Calculated results with some random noise added

* zinc-blende BAs, Br atom at an interstitial site with charge +1: approximate r2SCAN migration barrier (in all three dimensions) 1.23 eV
* GeO2, interstitial Mg carrying total charge +2, α-quartz: approximate r2SCAN activation energy for migration (along [0 0 1]) 0.47 eV
* zinc-blende ZnS, mobile interstitial Ta [+2], unpaired electrons: 3: approximate r2SCAN (remark: If the spin changes on the way, to 1 unpaired electrons, the barrier in r2SCAN could be as low as 1.21 eV; If the spin changes on the way, to 1 unpaired electrons, the barrier in HSE06 could be as low as 1.48 eV) activation energy for migration (in all three dimensions) 0.74 eV